Surrogate-model predictions

ML-HSE06 gives a complex of Ti on the Hf site and a Be_i interstitial in monoclinic HfO2 (P21/c) (remark: shallow levels aren't counted) a E_C − ε(0/-1) of 0.87 eV. ML-estimated r2SCAN gives the interstitial Cr atom in charge state +2 in 4H-SiC a hopping barrier for long-range diffusion of 3.17 eV.